* orthorhombic SrGd2O4 in No. 62, Sr interstitial, in the growth limit that most favours this defect: ML-r²SCAN with HSE06 band edges (remark: further charges may be stable) formation energy ΔE_f with the Fermi level at the center of the bandgap 2.76 eV
* laurionite-type barium chloride hydroxide, vacancy on the H sublattice: ML-r²SCAN with HSE06 band edges (remark: further charges may be stable) ε(+1/0) − E_v 1.03 eV
* orthorhombic LiMgBeBC2 in No. 51: ML-r2SCAN meta-GGA bulk modulus B 140 GPa
* orthorhombic BaYCuTe3 in No. 63, Ba on the Y site: ML-r²SCAN+rVV10 with HSE06 band edges (remark: further charges may be stable) ε(0/-1) − E_v 0.00 eV